Surrogate-model predictions for materials that may not exist (not first-principles results).

When NaCuAlSe₃ (P2₁/m) is calculated with ML-r²SCAN, the charge-current spin polarization Pj is -11 %. We ran ML-r2SCAN+U+rVV10 on K₂Cr₄Se₉Cl₃ (P3m1) and found that its Weiss temperature is 125 K.